Neural-network predictions (not first-principles results).

When TiPtO3 (R-3) is calculated with ML-r2SCAN, the CBM effective mass is 1.81 m_e.

When ORb6Se2 (P-3m1) is calculated with ML-r2SCAN+rVV10, the CBM effective mass is 0.33 m_e.

When Bi4SrTe7 (P4/m) is calculated with ML-r2SCAN, the CBM effective mass is 0.220 m_e.

When C12H8P6 (P21/c) is calculated with ML-r2SCAN+rVV10, the CBM effective mass is 2.54 m_e.